Q: What does ML-HSE06 hybrid DFT give for CsCa(CO3)F (P-62m, #189)?
A: The estimated electronic band gap is 6.42 eV.

Q: What does ML-HSE06 hybrid DFT give for MnZrF6 (R-3, #148)?
A: The estimated electronic band gap is 5.88 eV.